Output of a DFT surrogate for known or invented materials (not calculations).

Zr5Si3 on H-terminated diamond(001) was studied in ML-r²SCAN with HSE06 band edges (remark: this method failed a lab check), where its Schottky barrier Φn equals 4.6 eV. Within ML-r²SCAN with HSE06 band edges, NiAs2/β-Ga2O3(001) (remark: this method failed a lab check) is found to have a Schottky barrier Φn of 1.1 eV. MoPt2Si3 on AlGaSb2(001) was studied in ML-r²SCAN with HSE06 band edges (remark: this method failed a lab check), where its Schottky barrier Φn equals 0.5 eV. TiSe/CdZnTe2(001) was studied in ML-r²SCAN with HSE06 band edges (remark: this method failed a lab check), where its Schottky barrier Φn equals 0.8 eV.